# Machine-learning estimates for known or invented materials (not simulated directly)

1. Fdd2 Au2O3(110) on Fm-3m BaTe(100): ML-r2SCAN+rVV10 with HSE06 band edges valence offset (film less substrate) -0.8 eV
2. I-43d Sc4C3(110) on P-4m2 Ga2AsP(112) [zincblende (110)]: ML-r2SCAN+rVV10 with HSE06 band edges valence offset (film less substrate) 0.9 eV
3. BaS3(101)/ZrSiO4(100) heterojunction: ML-r2SCAN+rVV10 with HSE06 band edges valence offset (film less substrate) 3.2 eV
4. LaInO3(100)/AgInS2(110) heterojunction: ML-r2SCAN+rVV10 with HSE06 band edges valence offset (film less substrate) -1.4 eV
5. NdOBr(001)/As2S3(010) heterojunction: ML-r2SCAN+rVV10 with HSE06 band edges (remark: 4f levels left out) valence offset (film less substrate) -1.4 eV
6. RbNdSe2(10-14)/KI(100) heterojunction: ML-r2SCAN+rVV10 with HSE06 band edges (remark: 4f levels left out) valence offset (film less substrate) 1.2 eV
7. F-43m SiC(110) on Fm-3m Li2O(111): ML-r2SCAN+rVV10 with HSE06 band edges valence offset (film less substrate) 0.9 eV
8. CdZnTe2(112) [zincblende (110)]/Sr2Nb2O7(010) heterojunction: ML-r2SCAN+rVV10 with HSE06 band edges valence offset (film less substrate) 3.0 eV
9. Zr3GeO8(101)/La2O2S(0001) heterojunction: ML-r2SCAN+rVV10 with HSE06 band edges valence offset (film less substrate) -1.1 eV
10. Ba2Bi2O5(100)/hexagonal MoTe2(0001) heterojunction: ML-r2SCAN+rVV10 with HSE06 band edges valence offset (film less substrate) -0.7 eV
11. Ag2ZnSiS4(010)/Sr2NI(11-20) heterojunction, coincidence cell 2: ML-r2SCAN+rVV10 with HSE06 band edges valence offset (film less substrate) -1.2 eV
12. AlP(110)/CsAu(100) heterojunction: ML-r2SCAN+rVV10 with HSE06 band edges valence offset (film less substrate) -0.6 eV
13. Fm-3m CsF(100) on Imma MgB7(001), fit 2: ML-r2SCAN+rVV10 with HSE06 band edges valence offset (film less substrate) -4.4 eV
14. cubic HfO2(110)/Li2O(111) heterojunction: ML-r2SCAN+rVV10 with HSE06 band edges valence offset (film less substrate) 0.3 eV
15. cubic C(100)/rhombohedral Al2O3(01-12) heterojunction: ML-r2SCAN+rVV10 with HSE06 band edges valence offset (film less substrate) 3.7 eV
16. BiO2(100)/BaZrO3(100) heterojunction: ML-r2SCAN+rVV10 with HSE06 band edges valence offset (film less substrate) -0.4 eV